Estimates for ideal, clean interfaces

Crystal	Method	Remark	W_sep [J/m2]
P4₂/mnm CrO₂(100)/P2₁3 PtAl(110) junction	ML-r2SCAN+rVV10	-	2.27
P4/mbm V₃B₂(100)/Fm3̄m Pt(111) junction	ML-r2SCAN+rVV10	-	5.65
R3̄ La₄Ti₃O₁₂(0001)/Pnma SrCaSi(001) junction	ML-r2SCAN+rVV10	-	1.07
Fm3̄m HfN(100)/I4̄2d AgAlTe₂(103) junction	ML-r2SCAN+rVV10	this method failed a lab check: work of separation	1.28
Nb(110) on Al-ended AlB2(0001) (aluminium diboride structure)	ML-r2SCAN+rVV10	this method has passed no lab check, and failed one on pairs that react	4.14
Pm3̄m RbAu(110)/Fm3̄m BaO(100) junction	ML-r2SCAN+rVV10	-	0.45
Pnma NaMgF₃(101)/Fm3̄m CaO(100) junction	ML-r2SCAN+rVV10	-	0.76
Pbcn Mo₂C(010)/Cmme Pb₂OClF(001) junction	ML-r2SCAN+rVV10	this method failed a lab check: work of separation	1.54
Fm3̄m Yb(100)/Pm3̄m FeNi₃(110) junction	ML-r2SCAN+rVV10	-	2.84
Pm-3m YPt3(110) on Fddd TiSi2(001)	ML-r2SCAN+rVV10	-	4.67
Fm-3m YSb(100) on Cmce LaOS(201)	ML-r2SCAN+rVV10	this method failed a lab check: work of separation	1
P4/mmm CoPt(001) on R-3c NdAlO3(01-12)	ML-r2SCAN+rVV10	this method failed a lab check: work of separation	2.06
Ir(111) bonded to ζ-Fe2N-structured V₂C(111)	ML-r2SCAN+rVV10	this method has passed no lab check, and failed one on pairs that react	4.73
C2/m TaSb₂(201̄)/P4/mbm KAlF₄(001) junction	ML-r2SCAN+rVV10	this method failed a lab check: work of separation	0.18
P4₁32 Nb₃Al₂C(100)/Fm3̄m TbTe(100) junction	ML-r2SCAN+rVV10	-	1.74
Cmcm HfGe₂(001)/I4/mmm Tb₂O₂Te(102) junction	ML-r2SCAN+rVV10	this method failed a lab check: work of separation	1.28
Pmmn Cu₃Ge(100)/I4₁/a SrMoO₄(101) junction	ML-r2SCAN+rVV10	this method failed a lab check: work of separation	0.48
P6/mmm TaB₂(101̄1)/F4̄3m HoNiSb(110) junction	ML-r2SCAN+rVV10	this method failed a lab check: work of separation	2.35
Pmn2₁ Cu₃PSe₄(010)/R3̄m KLaS₂(0001) junction	ML-r2SCAN+rVV10	-	0.29
P63/mmc Nb2AlC(0001) on F-43m InP(111)B	ML-r2SCAN+rVV10	this method failed a lab check: work of separation	3.73
P6₃/mmc Nb₂GaC(0001)/P6̄m2 MoP(101̄0) junction	ML-r2SCAN+rVV10	-	4.61
P4/mmm PdHg(111)/P4/mmm CoPt(001) junction	ML-r2SCAN+rVV10	-	3.23
Fm3̄m Ag(111)/I4/mcm Ta₂Ni(101) junction	ML-r2SCAN+rVV10	-	3.13
Cmcm ZrSi₂(001)/Fm3̄m Ag(100) junction	ML-r2SCAN+rVV10	-	2.09